Machine-learning estimates, not calculations

compound, theory, remark, work of separation [J/m²]
cubic HfN(100) on top of tetragonal Nb5Se4(100), surrogate r²SCAN+rVV10, -, 0.88
tetragonal CrO2(110) on top of cubic GeTe(100), surrogate r²SCAN+rVV10, this method failed a lab check: work of separation, 1